Q: What does ML-r²SCAN give for SnHfP (P4/nmm)?
A: The longitudinal sound speed is 4.51 km/s.

Q: What does ML-r²SCAN give for PtCo5 (Amm2)?
A: The longitudinal sound speed is 5.34 km/s.

Q: What does ML-r²SCAN give for Al2CaP2 (P2_1/c)?
A: The longitudinal sound speed is 7.00 km/s.

Task: estimate the ML-r2SCAN+U result for PuMn2Si2Ge2PbO12 (R-3).
Answer: longitudinal sound speed 5.46 km/s

Q: What does ML-r²SCAN give for Ni2CuBa2 (C2/m)?
A: The longitudinal sound speed is 2.86 km/s.

Task: estimate the ML-r²SCAN result for In5PtY3 (P-62m).
Answer: longitudinal sound speed 4.25 km/s

Q: What does ML-r²SCAN give for RuY6Ge2 (P-62m)?
A: The longitudinal sound speed is 4.48 km/s.

Task: estimate the ML-r²SCAN result for CoSmSb2 (P4/nmm).
Answer: longitudinal sound speed 4.03 km/s

Q: What does ML-r²SCAN give for RhFeMnGe (Pmn2_1)?
A: The longitudinal sound speed is 5.19 km/s.

Q: What does ML-r²SCAN give for PtHgF6 (Aea2)?
A: The longitudinal sound speed is 2.91 km/s.

Q: What does ML-r2SCAN+rVV10 give for SrCuSnTe3 (P-1)?
A: The longitudinal sound speed is 3.02 km/s.

Q: What does ML-r2SCAN+rVV10 give for BaTi3Bi4 (Fmmm)?
A: The longitudinal sound speed is 3.32 km/s.

Q: What does ML-r²SCAN give for GaAgSeO (I2_12_12_1)?
A: The longitudinal sound speed is 3.98 km/s.

Q: What does ML-r²SCAN give for Mn2Cr3Si3 (Cmcm)?
A: The longitudinal sound speed is 6.62 km/s.

Task: estimate the ML-r²SCAN result for Zr4In5Co4Ni2 (Cmcm).
Answer: longitudinal sound speed 4.88 km/s

Q: What does ML-r²SCAN give for ZnAl2GeN4 (Pna21)?
A: The longitudinal sound speed is 8.67 km/s.

Q: What does ML-r2SCAN+rVV10 give for La3SbN (P4/mbm)?
A: The longitudinal sound speed is 4.20 km/s.

Task: estimate the ML-r²SCAN result for Ni4Be3Hf9B17 (P-43m).
Answer: longitudinal sound speed 6.78 km/s

Q: What does ML-r²SCAN give for TiLaGa (P4/nmm)?
A: The longitudinal sound speed is 4.02 km/s.

Task: estimate the ML-r²SCAN result for Si10Ni3Ru5 (P-1).
Answer: longitudinal sound speed 7.10 km/s

Task: estimate the ML-r²SCAN result for MnMgY5Si3 (P312).
Answer: longitudinal sound speed 5.32 km/s

Q: What does ML-r²SCAN give for BeCd3S4 (P-43m)?
A: The longitudinal sound speed is 4.76 km/s.

Q: What does ML-r2SCAN+rVV10 give for HfSr4As2O3 (Pn-3)?
A: The longitudinal sound speed is 4.68 km/s.

Task: estimate the ML-r²SCAN result for Ag2FePd (P6_3/mmc).
Answer: longitudinal sound speed 4.20 km/s

Q: What does ML-r²SCAN give for Hf6IrAs2 (P-62m)?
A: The longitudinal sound speed is 4.35 km/s.

Task: estimate the ML-r2SCAN+rVV10 result for YLiBi (P63/mmc).
Answer: longitudinal sound speed 3.79 km/s

Q: What does ML-r²SCAN give for Tl2PbBi (P4mm)?
A: The longitudinal sound speed is 2.07 km/s.

Q: What does ML-r²SCAN give for NiNbTa4 (F-43m)?
A: The longitudinal sound speed is 4.62 km/s.

Q: What does ML-r²SCAN give for BiIn3K2F14 (I-4)?
A: The longitudinal sound speed is 4.13 km/s.

Q: What does ML-r²SCAN give for Sr2Ir3Zn9 (Cmcm)?
A: The longitudinal sound speed is 4.02 km/s.

Q: What does ML-r²SCAN give for NbV2Si2 (P4/mbm)?
A: The longitudinal sound speed is 7.73 km/s.

Q: What does ML-r2SCAN+rVV10 give for TiZnCs2Se4 (Fddd)?
A: The longitudinal sound speed is 2.55 km/s.